These calculated values have been blurred a little, so none is exact

Calculations on the C_Si-V_N complex in β-Si3N4 with approximate HSE06 (remark: C_Si–v_N can rearrange into a lower defect) yield a binding energy of the pair in charge state -2 of 2.14 eV. With approximate HSE06, we obtain for the first-neighbour pair formed by substitutional N on the O site and one Ba atom in place of a host Hf atom in monoclinic HfO2 (remark: the host may rearrange around Ba_Hf–N_O(+3); the host may rearrange around Ba_Hf(0); the host may rearrange around N_O(+3)) an association energy for Ba_Hf(0) + N_O(+3) → Ba_Hf–N_O(+3) of 2.66 eV. Calculations on N substituting for Te adjacent to the Cl_Te substitutional defect in zinc-blende ZnTe with approximate HSE06 yield a binding energy evaluated at the valence band's top of 0.66 eV. Calculations on a complex of lanthanum in place of one zirconium atom and a Mg_Zr substitution in monoclinic ZrO2 with approximate HSE06 (remark: the host may rearrange around La_Zr–Mg_Zr(0)) yield a binding energy (positive if they attract) (La_Zr(0) + Mg_Zr(0) → La_Zr–Mg_Zr(0)) of 0.83 eV. Calculations on the C_O-Sn_Ga complex in β-Ga2O3 with approximate HSE06 yield an equilibrium binding energy at the conduction band's bottom of 1.57 eV. With approximate HSE06, we obtain for substitutional N on the O site adjacent to F occupying one O site in hafnon, HfSiO4 an energy gain upon F_O(+1) + N_O(-1) → F_O–N_O(0) of 0.33 eV. Calculations on the F_O-Mg_Ti complex in rutile TiO2 with approximate HSE06 (remark: sensitive to the host's soft mode; the host may rearrange around F_O–Mg_Ti(+1)) yield a reaction energy gain for F_O(+1) + Mg_Ti(0) → F_O–Mg_Ti(+1) of 0.48 eV. Calculations on Ti occupying one Mg site next to the H interstitial in rock-salt MgO with approximate HSE06 yield a binding energy associated with Ti_Mg(0) + H_i(-1) → Ti_Mg–H_i(-1) of 0.53 eV. Calculations on interstitial H next to interstitial H in α-Al2O3 with approximate HSE06 yield a reaction energy gain for H_i(+1) + H_i(+1) → H_i–H_i(+2) of 0 eV. Calculations on Al on Si's site next to interstitial Cu in α-quartz SiO2 with approximate HSE06 yield a stabilization energy of the pair in Al_Si(-1) + Cu_i(+1) → Al_Si–Cu_i(0) of 1.62 eV. With approximate HSE06, we obtain for Cd on the Ga sublattice as a nearest neighbour of a single Cd atom replacing Ga in wurtzite GaN a binding energy at E_F = the valence band's top of 0.48 eV. With approximate HSE06, we obtain for F in place of one O atom paired with substitutional N on the O sublattice in HfZrO4 (Pc) (an ordered alloy) an energy released by the reaction F_O(+1) + N_O(+1) → F_O–N_O(+2) of 0.07 eV. With approximate HSE06, we obtain for Mg substituting for In paired with Se replacing a P atom in ZB InP a binding energy of the pair in charge state 0 of 0.32 eV. With approximate HSE06, we obtain for the B_Al-S_N complex in w-AlN a binding energy in the neutral charge state of 0.87 eV. With approximate HSE06, we obtain for Mo substituting for W paired with the V_W defect at nearest-neighbour distance in bulk 2H-WSe2 a binding energy (attraction positive) for Mo_W(0) + v_W(-1) → Mo_W–v_W(-1) of 0.19 eV. With approximate HSE06, we obtain for Al on C's site next to N on C's site in cubic diamond (C) a binding energy of the complex formed via Al_C(-1) + N_C(-1) → Al_C–N_C(-2) of 1.07 eV.